Properties predicted by machine learning for materials that may not exist

* LiMnSeF<sub>6</sub> [P321], interstitial Li (Li<sub>i</sub>) diffusion, ion charge: 1, path: the easiest: ML-r2SCAN+U on a learned potential's paths diffusion energy barrier 0.3 eV
* GdCuS<sub>2</sub> [P2<sub>1</sub>/c], interstitial Gd (Gd<sub>i</sub>) diffusion, ion charge: 3, path: the easiest: ML-HSE06 on a learned potential's paths diffusion energy barrier 1.3 eV
* SrBiO<sub>2</sub>Cl [I4mm], migration of the O vacancy, ion charge: -2, path: the easiest: ML-HSE06 on a learned potential's paths diffusion energy barrier 0.4 eV
* Mg<sub>2</sub>ZnGe<sub>2</sub>Bi<sub>8</sub>TeSe<sub>16</sub> [P-1], migration of the Mg vacancy, ion charge: 2, path: the easiest: ML-HSE06 on a learned potential's paths diffusion energy barrier 1.4 eV
* CuZnSe<sub>2</sub> [P-4m2], interstitial Cu (Cu<sub>i</sub>) diffusion, ion charge: 2, path: the easiest: ML-r2SCAN+rVV10 on a learned potential's paths diffusion energy barrier 0.2 eV
* GaSnNbO<sub>6</sub> [I-4], migration of the O vacancy, ion charge: -2, path: the easiest: ML-r2SCAN on a learned potential's paths diffusion energy barrier 1.1 eV
* Sc2S3 [R-3c], Sc migration by the interstitial mechanism, charge: 3, path: the easiest: ML-HSE06 on a learned potential's paths diffusion energy barrier 2.1 eV
* ZrMnSn [P6<sub>3</sub>/mmc], migration of the Zr vacancy, path: the easiest: ML-r2SCAN on a learned potential's paths diffusion energy barrier 1.8 eV